tetragonal Cu2ZnSiS4 (I-42m)
functional: ML-HSE06
high-frequency dielectric constant ε∞: 5.98